Neither calculated nor measured, every value below is a machine-learned model's estimate of what the named method would find. Some random noise has been added.

For the segregation energy per atom (most stable interface position minus a position inside the semiconductor) of In on Si(111) with an interstitial Zr atom at the interface (remark: an idealized interface), ML-r2SCAN yields -2.4 eV.
For an overlayer of Ag(111) on IrO2(110) (rutile structure) with Si impurities at 1.0e15 cm⁻² at the buried interface (remark: not checked against measurements), ML-r2SCAN gives the film-substrate work of separation (including relaxation, with the impurity remaining on the surface where it is more stable) as 1.1 J/m2.
Within ML-HSE06, the interstitial-to-cluster binding energy for the Ta interstitial bound to the As2V complex in silicon (remark: all defects neutral) comes to about 2.1 eV.
The segregation energy (final minus initial energy as the dopant leaves the semiconductor interior for the best interface site) obtained with ML-r2SCAN for Ga at a site normally held by Ge at the plane of contact between ScSi (CrB type) and Ge(110) (remark: an idealized interface) is -0.4 eV.
With exchange and correlation described by ML-HSE06, the binding energy (separated minus paired, all defects neutral) for Br substituting for Ge adjacent to one Fe atom in an interstitial position in SiGe (F-43m) is 1.79 eV.
As for a single Pt interstitial in the first coordination shell of As on the O sublattice in SnO2, the pairing energy (isolated neutral defects minus neutral pair, positive if bound) with ML-HSE06 comes out at about 3.60 eV.
With the ML-HSE06 functional, the binding energy (separated minus paired, all defects neutral) for the Bi-on-Se substitution directly beside a vacancy on the Se sublattice in zinc-blende ZnSe works out to 2.3 eV.
The entry for As on the B sublattice adjacent to an extra N atom between lattice sites in bulk hexagonal BN records the ML-HSE06 defect binding energy (pair and separate parts all uncharged, positive means bound) as 2.9 eV.
For an extra F atom between lattice sites at the interface that Ge(110) forms with Ta (bcc) (remark: an idealized interface), the dopant segregation energy expected from ML-r2SCAN is -1.4 eV.
What does ML-r2SCAN give for the segregation energy of ScSb (relaxed from COD 1527139) on Si(001) with a single Ag interstitial at the interface (remark: an idealized interface)? -2.20 eV.
Going by ML-r2SCAN+rVV10, the relaxed interfacial work of separation for Cu(001) deposited over a sheet density of 2.0e14 S atoms per cm² on V-ended 211 MAX-type V2AlC(0001) (remark: this method has passed no lab check, and failed one on pairs that react) should be 3.4 J/m².
